Compound & Theory & Remark & Unrelaxed W_sep [J m-2] \\
\hline
crystalline Hf3W on amorphous Al2O3 with 7 O/nm² between them & ML-r2SCAN & a learned potential made the glass & 2.5 \\
crystalline IrRu/a-Al₂O₃ stack, interfacial oxygen 2 nm⁻² & ML-r2SCAN & a learned potential made the glass & 1.4 \\